Within ML-HSE06 + SOC, the GaP–AlP0.4375As0.5625 heterointerface (substrate: Al0.125Ga0.875P(001)) (remark: this method failed a lab check) is found to have a ΔEv (GaP relative to AlAs0.5625P0.4375) of 0.15 eV. KC2IO6 (P21/c) was studied in ML-r²SCAN, where its static dielectric constant κ equals 7.7. Within ML-r²SCAN, In2Ba8P(001) (C2/m) is found to have a WF of 2.28 eV. RePtMnO6 (P-31c) was studied in ML-r²SCAN, where its plasma energy ħω_p equals 1.18 eV. a-Si0.9B0.1O1.95 on 4H-SiC was studied in ML-r2SCAN with hybrid band edges (remark: a learned potential made the glass; this method failed a lab check), where its ΔEc (Si0.9B0.1O1.95 relative to 4H-SiC) equals 3.19 eV. Mn2Pd4AlSn (R-3m) was studied in ML-r²SCAN, where its elastic shear modulus equals 39.3 GPa. In0.125Ga0.875As/In0.125Ga0.875P on GaAs(110) was studied in ML-HSE06 + SOC (remark: this method failed a lab check), where its ΔEv (In0.125Ga0.875As relative to In0.125Ga0.875P) equals 0.43 eV. Within ML-r2SCAN+rVV10, the TiN (001)/LiCl (110) interface (remark: this method failed a lab check) is found to have an interfacial cleavage energy of 0.47 J m-2.